Surrogate-model predictions

1. ZnO, Zr_int with charge +2, wurtzite: ML-r2SCAN energy barrier for diffusion (excluding formation) 1.19 eV
2. zinc-blende InP, F_P-Si_In complex: ML-predicted HSE06 (remark: shallow levels aren't counted) transition level above valence band (+1/0) 1.19 eV
3. SrTiO3, F atom at an interstitial site in the -1 charge state, tetragonal: surrogate r2SCAN migration barrier 1.08 eV
4. Si2N2O in Cmc21, vacant N site paired with the H_i defect at nearest-neighbour distance: surrogate HSE06 (remark: shallow levels aren't counted) energy of the 0/-2 transition below the conduction band bottom 1.24 eV
5. bixbyite Y2O3, I_O substitutional defect and the Ge-on-Y substitution side by side: ML-HSE06 binding energy with pair and constituents neutral 3.36 eV
6. 4H-SiC, Pd_C-Se_Si pair: ML-estimated HSE06 binding energy associated with Pd_C(0) + Se_Si(+2) → Pd_C–Se_Si(+2) 1.22 eV
7. diamond-cubic Ge in Fd-3m, tellurium at a germanium site paired with a zinc atom occupying a germanium site: surrogate HSE06 neutral binding energy 2.95 eV
8. zinc-blende SiGe in F-43m, S occupying one Si site and a single O interstitial on neighbouring sites, an ordered alloy: ML-estimated HSE06 energy released by the reaction S_Si(+2) + O_i(0) → S_Si–O_i(+2) 0.27 eV
9. α-quartz SiO2 in P3221, nearest-neighbour configuration of Ca occupying one Si site and one F atom in an interstitial position: ML-HSE06 Fermi-level-dependent binding energy at the conduction band's bottom -0.82 eV
10. zinc-blende GaSb, La on Ga's site next to interstitial Li: ML-predicted HSE06 binding energy when E_F lies at the conduction band's bottom 0.15 eV
11. diamond (C), vacancy left by a missing C atom with Ti substituting for C as its nearest neighbour: ML-HSE06 (remark: shallow levels aren't counted) transition level above valence band (+1/0) 0.32 eV
12. c-Si, Te substitutional complexed with interstitial vanadium: ML-predicted HSE06 (remark: shallow levels aren't counted) (2+/1+) thermodynamic transition level above the valence band edge 0.3 eV
13. zinc-blende ZnTe, C_Te-V_Te pair in the -2 charge state: ML-predicted HSE06 long-range migration barrier 2.11 eV
14. monoclinic ZrO2 in P21/c, Zn-on-Zr substitution in the first coordination shell of Cl on the O sublattice: ML-HSE06 binding energy evaluated at the conduction band's bottom 1.35 eV
15. zinc-blende GaAs, arsenic on the gallium site next to chlorine substituting for arsenic: estimated HSE06 E_B (neutral) 1.48 eV
16. hafnon, HfSiO4, interstitial Mn atom as a nearest neighbour of a single Ti atom replacing Hf: estimated HSE06 (remark: shallow levels aren't counted) thermodynamic +1/0 level above the valence band 3.64 eV
17. CaF2, Hf on interstitial sites, q = +4, fluorite-type: ML-predicted HSE06 migration energy 2.83 eV
18. zinc-blende ZnS, magnesium on the zinc site next to zirconium on the zinc site: surrogate HSE06 binding energy (positive if they attract) (Fermi level at the conduction band's bottom) 0.11 eV
19. β-Ga2O3 in C2/m, complex of Na on the Ga sublattice and one Sc atom in place of a host Ga atom at nearest-neighbour separation: ML-HSE06 fixed-charge binding energy (q = -2) 0.07 eV
20. crystalline InGaZnO4, with Ga and Zn ordered in rows, nearest-neighbour configuration of one Sc atom in place of a host In atom and an interstitial O atom: ML-HSE06 binding energy of the complex formed via Sc_In(0) + O_i(+1) → Sc_In–O_i(+1) 0.37 eV
21. bixbyite In2O3 in Ia-3, nearest-neighbor pair of zinc in place of one indium atom and a silicon atom occupying an oxygen site: estimated HSE06 (remark: shallow levels aren't counted) energy of the +5/+3 transition above the valence band top 1.73 eV
22. w-AlN, nearest-neighbour pair of a vacant Al site and Ag occupying one Al site: ML-predicted HSE06 (remark: shallow levels aren't counted) position of the -3/-4 level above the VBM 3.19 eV
23. wurtzite GaN, complex of the F-on-N substitution and As on the N sublattice at nearest-neighbour separation: surrogate HSE06 binding energy for As_N(0) + F_N(0) → As_N–F_N(0) 0.84 eV
24. m-HfO2, complex of Mn substituting for Hf and an extra, interstitial Be atom: estimated HSE06 (remark: shallow levels aren't counted) transition level below conduction band (+2/+1) 4.65 eV
25. cubic BAs, one Ti atom in place of a host B atom adjacent to substitutional P on the B site: surrogate HSE06 charge-conserving binding energy for P_B(+1) + Ti_B(+1) → P_B–Ti_B(+2) 0.01 eV
26. bulk 2H-WS2, Sc on W's site next to interstitial H: ML-estimated HSE06 (remark: shallow levels aren't counted) 0/-1 thermodynamic level (from VBM) 0.17 eV
27. YF3 in Pnma, W migration by the interstitial mechanism, orthorhombic, charge +1: ML-predicted r2SCAN kinetic barrier to long-range diffusion 1.54 eV
28. Hf0.5Zr0.5O2 in hafnia's polar orthorhombic form, with Hf and Zr in alternate (001) planes, B replacing a Hf atom next to P replacing an O atom: surrogate HSE06 (remark: shallow levels aren't counted) -2/-4 level relative to the VBM 5.58 eV
29. cubic BN, extra C atom between lattice sites and substitutional Si on the B site side by side: estimated HSE06 association energy for Si_B(+1) + C_i(+1) → Si_B–C_i(+2) -0.63 eV
30. quartz-type GeO2, Mo occupying one Ge site in the first coordination shell of Sn occupying one Ge site: ML-HSE06 binding energy, neutral complex from neutral partners 0.11 eV
31. zinc-blende ZnSe in F-43m, complex of substitutional Re on the Zn sublattice and a Ni atom at an interstitial site: ML-estimated HSE06 neutral-state association energy 0.41 eV
32. MgO in Fm-3m, single Mg atom replacing O as a nearest neighbour of substitutional Ba on the Mg site: ML-estimated HSE06 charge-conserving binding energy for Ba_Mg(0) + Mg_O(-2) → Ba_Mg–Mg_O(-2) 0.98 eV